C₃H₈O₆P₂Zn [P2₁/c, monoclinic] by ML-r2SCAN+rVV10 → CBM effective mass 1.00 m_e